# Properties predicted by machine learning for known or invented materials (not first-principles results)

formula, method, remark, predicted band gap E_g excluding band-tail states [eV]
amorphous Si47S53, ML-HSE06, a learned potential made the glass, 2.93